{"compound": "K2Ti(GaO3)2", "space_group": "No. 166", "method": "ML-r²SCAN + spin-orbit coupling", "spin-splitting parameter α of the conduction band [eV Å]": 0.0000}